At the ML-r2SCAN level, Nb2RhCoO8 (P2, monoclinic) shows an elastic constant C11 of 327 GPa. According to ML-r²SCAN+rVV10, Zn2YSb2 (P-3m1, trigonal) has an elastic constant C11 of 92 GPa. At the ML-r2SCAN level, Tl8Lu12Te5Se5 (P2_1/m, monoclinic) shows an elastic constant C11 of 83 GPa. At the ML-r²SCAN and HSE06 level, V3Tl3Mn4P2S21 (P3, trigonal) shows an elastic constant C11 of 50 GPa. According to ML-r2SCAN, RhNi2MgB (P4/mmm, tetragonal) has an elastic constant C11 of 346 GPa. At the ML-r²SCAN+rVV10 level, Sr9Sb4P2 (I4_1/a, tetragonal) shows an elastic constant C11 of 64 GPa. According to ML-r2SCAN, Nd20SnBi2S42 (Cmcm) has an elastic constant C11 of 115 GPa. According to ML-r2SCAN, Mg4Au3Ga (P4/mmm) has an elastic constant C11 of 102 GPa. At the ML-r2SCAN level, Y6Si2SeS3 (C2/m, monoclinic) shows an elastic constant C11 of 161 GPa. At the ML-r²SCAN+rVV10 level, TaLiI6 (C2/c, monoclinic) shows an elastic constant C11 of 28 GPa. At the ML-r²SCAN+U level, FeMg7La6Sr2O20 (Pm, monoclinic) shows an elastic constant C11 of 252 GPa. At the ML-r2SCAN level, Ni6Zn5As2 (Im-3) shows an elastic constant C11 of 221 GPa. At the ML-r2SCAN level, CaMoZn (Pnma) shows an elastic constant C11 of 115 GPa. At the ML-r²SCAN+rVV10 level, Sn3Ca4Ge3Te8Se8 (Cmc2_1, orthorhombic) shows an elastic constant C11 of 51 GPa. According to ML-r2SCAN, MnMg3Se4 (P2/c, monoclinic) has an elastic constant C11 of 123 GPa. At the ML-r2SCAN level, CaFAu (Imma, orthorhombic) shows an elastic constant C11 of 116 GPa.